ML-DD-RSH-CAM gives F_S in YbZrS3 (ytterbium zirconium sulfide) [R-3] (remark: further charges may be stable) a transition level ε(+1/0) measured from the VBM of 1.23 eV.
ML-r2SCAN gives amorphous Ta59Bi33Ti8 oxide (remark: a learned potential made the glass) a static dielectric constant ε_0 of 23.8.
ML-r2SCAN predicts that Ge2HgNa2S6 [P1] has a K_0 of 23.5 GPa.
ML-HSE06 predicts that F on O's site in Mg2ZrO4 [P4122] (remark: further charges may be stable) has a transition level ε(+1/0) measured from the VBM of 5.19 eV.
ML-HSE06 + spin-orbit coupling gives the GaSb/In0.875Ga0.125As0.0625P0.9375 heterojunction, coherently strained to (001)-oriented GaSb (remark: this method failed a lab check) a barrier height for electrons going from GaSb to In0.875Ga0.125As0.0625P0.9375 of -0.48 eV.
ML-r²SCAN+rVV10 with HSE06 band edges gives P42/mnm SnO2(100) on F-43m GaP(110) a barrier height for holes going from SnO2 to GaP of -2.68 eV.
ML-r²SCAN with HSE06's shift gives amorphous Se58Ge22Te20 (remark: a learned potential made the glass; this method failed a lab check) an estimated optical band gap (Tauc) of 1.32 eV.
ML-r²SCAN+rVV10 predicts that amorphous MgO-SnO2-Al2O3 (23.7 mol% SnO2 and 3.1 mol% Al2O3, balance MgO) (remark: a learned potential made the glass) has a formation energy relative to the pure elements of -2.55 eV/atom.
ML-r2SCAN gives AuGaS2 (gold gallium sulfide) [P3m1] a hole effective mass m_p* of 0.66 m₀.
ML-r²SCAN+rVV10 predicts that Cl6F3Li21O4S2 [P1] has a modulus of rigidity (G) of 26.7 GPa.
ML-r²SCAN+rVV10 gives Fm-3m NaF(100) on Fm-3m SrSe(100) (remark: this method failed a lab check) an interface separation energy of 0.34 J/m2.
ML-r2SCAN gives Se as a dilute alloying solute in body-centered cubic Ru an impurity solution energy relative to its pure element of 1.56 eV.
ML-r²SCAN+rVV10 with HSE06 band edges gives Rh(111) on Na2O(111) (antifluorite structure) a Schottky barrier to the conduction band of 2.58 eV.
ML-r²SCAN+rVV10 gives KNaSb2Se4(010) [P2/c] an ionization potential (IP) of 4.70 eV.
ML-r2SCAN predicts that amorphous SiO2-Na2O-TeO2 (32.6 mol% TeO2 and 16.3 mol% Na2O, balance SiO2) (remark: a learned potential made the glass) has a static dielectric constant ε_0 of 8.3.
ML-r²SCAN+D4 gives the (01-18) facet of CaMgB5 (calcium magnesium boride) [R-3m] a work function of 3.46 eV.
ML-HSE06 gives the Rh-Mn compound RhMn2 [Cmcm] an estimated electronic band gap of 0.00 eV.
ML-r²SCAN with HSE06 band edges gives the AuCu–Si(110) interface (remark: this method failed a lab check) a Schottky barrier to the conduction band of 0.66 eV.
ML-r2SCAN gives Ho24In7RhO48 [Cmc21] (at 300 K) a κ_L (isotopically pure) of 4.1 W/(m·K).
ML-r²SCAN+rVV10 gives SbP2 [P2/m] an ω_p of 2.55 eV.
ML-HSE06 predicts that Co7CuF27La3Ni [Imm2] has an estimated electronic band gap of 2.56 eV.
ML-r2SCAN predicts that the (10-10) surface of Co3Ir2Ga4Ru [R-3m] has an adsorption energy E_ads of H at the r2SCAN level of -0.70 eV.
ML-r2SCAN gives the RhTe–ZnTe(001) interface an energy per unit interface area of 0.61 J/m2.
ML-r²SCAN with HSE06's shift gives amorphous In2O3-WO3-ZrO2 (33.1 mol% WO3 and 16.5 mol% ZrO2, balance In2O3) (remark: a learned potential made the glass; this method failed a lab check) an estimated optical band gap (Tauc) of 3.56 eV.
ML-r2SCAN predicts that Pb/Hg site exchange in Cs-Hg-Pb compound CsHg2Pb4 [Cmmm] (charge: 0) has a formation energy of a pair of neighbouring anti-site defects of 0.16 eV.
ML-r²SCAN+rVV10 gives amorphous Si0.88Mg0.12O0.73N0.76 (remark: a learned potential made the glass) an E of 162 GPa.
ML-r2SCAN gives the (01-12) facet of Sr4TiO6 (strontium titanium oxide) [R-3c] an ionization potential (IP) of 2.80 eV.
ML-r²SCAN+rVV10 with HSE06 band edges gives a TbHg(100) (Pm-3m) contact on Cu2CdSiTe4(001) (I-42m) (remark: this method failed a lab check; 4f levels left out) a Schottky barrier to the conduction band of 0.75 eV.
ML-r²SCAN with HSE06 band edges gives Ho on Li's site in Li3NbO4 [I-43m] (remark: further charges may be stable; 4f levels left out) a transition level ε(+1/0) measured from the VBM of 4.58 eV.
ML-HSE06 predicts that GeSe2(001) [Pbcn] (from the bulk band edges) has an ionization potential (IP) of 6.21 eV.
ML-r2SCAN gives the (111) facet of Ac-Y-Sc compound Ac8Y21Sc3 [Cmme] a surface formation energy of 0.95 J/m2.
ML-r²SCAN+U predicts that CaF34Fe6Ge7 [C2/m] (remark: without LO-TO splitting) has a highest-frequency Γ mode without LO–TO splitting of 604 1/cm.